Estimates from a network trained on simulations for real and hypothetical materials (not first-principles results).

crystal & functional & remark & reversible work per unit area to separate the interface into two free surfaces [J/m^2] \\
\hline
Ga(010) on SnO2-ended BaSnO3(001) (cubic perovskite structure) & ML-r2SCAN+rVV10 & this method failed a lab check & 1.51 \\